amorphous Si85La15 oxynitride with 48% N by ML-r²SCAN+rVV10 (remark: a learned potential made the glass) → Young's modulus 133 GPa
amorphous Si18Ge8Sb9Se65 by ML-r²SCAN+rVV10 (remark: a learned potential made the glass) → Young's modulus 14.2 GPa
amorphous Si52Al29Y19 oxynitride with 60% N by ML-r²SCAN+rVV10 (remark: a learned potential made the glass) → Young's modulus 167 GPa
39.7B2O3–52.9SiO2–7.4P2O5 glass (mol%) by ML-r²SCAN+rVV10 (remark: a learned potential made the glass) → Young's modulus 38.4 GPa
60Ta2O5–31Bi2O3–9La2O3 glass (mol%) by ML-r²SCAN+rVV10 (remark: a learned potential made the glass) → Young's modulus 74 GPa
Si86C14 glass (2.317 g/cm3) by ML-r²SCAN+rVV10 (remark: a learned potential made the glass) → Young's modulus 127 GPa
45.1Nb2O5–31.9B2O3–12.4BaO–10.6TiO2 glass (mol%) by ML-r²SCAN+rVV10 (remark: a learned potential made the glass) → Young's modulus 59 GPa
amorphous P42Si41B12Na5 oxide by ML-r²SCAN+rVV10 (remark: a learned potential made the glass) → Young's modulus 51.3 GPa
amorphous Ge25Sb14S45Te16 by ML-r²SCAN+rVV10 (remark: a learned potential made the glass) → Young's modulus 20.7 GPa
P20As39S41 glass by ML-r²SCAN+rVV10 (remark: a learned potential made the glass) → Young's modulus 18.2 GPa
amorphous Si71B23Ca6 oxynitride with 67% N by ML-r²SCAN+rVV10 (remark: a learned potential made the glass) → Young's modulus 162 GPa
amorphous Ge13Se43Te44 by ML-r²SCAN+rVV10 (remark: a learned potential made the glass) → Young's modulus 16.5 GPa
Al0.41Ba0.35Si0.18La0.06O1.029N0.257 glass by ML-r²SCAN+rVV10 (remark: a learned potential made the glass) → Young's modulus 75 GPa
amorphous In50Sn44Zr6 oxide by ML-r²SCAN+rVV10 (remark: a learned potential made the glass) → Young's modulus 118 GPa
amorphous Ca56P44 oxide by ML-r²SCAN+rVV10 (remark: a learned potential made the glass) → Young's modulus 62 GPa
83ZnO–10SiO2–7WO3 glass (mol%) by ML-r²SCAN+rVV10 (remark: a learned potential made the glass) → Young's modulus 84 GPa